formula & functional & remark & density ρ [g cm⁻³] \\
\hline
(SrO)$_{0.742}$(Ta$_{2}$O$_{5}$)$_{0.258}$ glass & ML-r2SCAN+rVV10 & a learned potential made the glass & 6.04 \\
(Al$_{2}$O$_{3}$)$_{0.754}$(SnO$_{2}$)$_{0.246}$ glass & ML-r2SCAN+rVV10 & a learned potential made the glass & 3.88 \\